# Neural-network predictions for real and hypothetical materials

We ran ML-r2SCAN on palladium in cobalt at 500 K and found that its free energy of segregation to grain boundaries is -0.3 eV.

When oxygen in silver at 550 K is calculated with ML-r2SCAN, the free energy of segregation to grain boundaries is -0.4 eV.

We ran ML-r2SCAN on oxygen in molybdenum at 800 K and found that its free energy of segregation to grain boundaries is -2.6 eV.

When yttrium in cobalt at 900 K is calculated with ML-r2SCAN, the free energy of segregation to grain boundaries is -1.5 eV.